glassy Si23Ge16Sb11Se50
functional: ML-r2SCAN+rVV10
remark: a learned potential made the glass
formation energy: -0.20 eV/atom